ML estimates (not simulated directly):

We ran ML-HSE06 on C14H10FN3S (Ama2) and found that its estimated band gap E_g is 3.31 eV.

We ran ML-r2SCAN on Ca3Ga3Si2 (Cmcm) and found that its electron-phonon resistivity at 300 K is 54 uOhm cm.

When CuZn(110) on LaScO3(010) (orthorhombic perovskite structure) is calculated with ML-r2SCAN+rVV10 (remark: this method failed a lab check), the work of separation is 1.31 J/m2.

We ran ML-r2SCAN on a-Al28.8Mg11.9La1.7O57.6 (remark: a learned potential made the glass) and found that its E_form is -3.09 eV atom⁻¹.

We ran ML-BEEF-vdW, on RPBE's structures on the (221) facet of Ag5Li3 (Cmmm) and found that its energy of adsorption E_ad of sulfur at the BEEF-vdW level is -1.65 eV.

When AlBi7Ge12Ni12O48 (R-3) is calculated with ML-r2SCANh, the estimated band gap E_g is 4.00 eV.

When Bi(0001)/SnO2(110) (rutile type) is calculated with ML-r2SCAN+rVV10 with HSE06 band edges, the electron Schottky barrier is -0.47 eV.

When a-Si–Y–Al–O–N (25.3 at.% Si, 7.4 at.% Y, 6.2 at.% Al, 41.6 at.% O and 19.6 at.% N) is calculated with ML-r2SCAN (remark: a learned potential made the glass), the zero-frequency dielectric constant is 8.9.

When amorphous SiO2/HfO2 with an oxide layer of 50% Ac and 50% V is calculated with ML-r2SCAN (remark: a learned potential made the glass; this method failed a lab check; the HfO2 is largely crystalline), the threshold voltage shift is -0.407 V.

We ran ML-r2SCAN+rVV10 on C7H12F3CuNO (P-1) and found that its average electron effective mass is 28 m₀.

When Li5O6Os (C2/m) is calculated with ML-r2SCAN, the static relative permittivity is 23.2.

We ran ML-r2SCAN on (La,Ce)O_x-inserted amorphous SiO2/HfO2 (inserted cations: 75% La, 25% Ce) (remark: a learned potential made the glass; this method failed a lab check; the HfO2 is largely crystalline) and found that its threshold voltage shift is -0.578 V.

When the (001) facet of N16Zr15 (P-1) is calculated with ML-RPBE, the E_ad of H using RPBE is -0.07 eV.

We ran ML-r2SCAN on CuGeS7Y3 (P63) and found that its static relative permittivity is 15.2.

When FeGa14Mg14N31Sr8 (P-1) is calculated with ML-r2SCAN (remark: without LO-TO splitting), the highest-frequency Γ mode without LO–TO splitting is 762 cm-1.

We ran ML-r2SCAN on the (010) facet of BaNiO7P2 (P21/c) and found that its E_vac − E_VBM is 5.71 eV.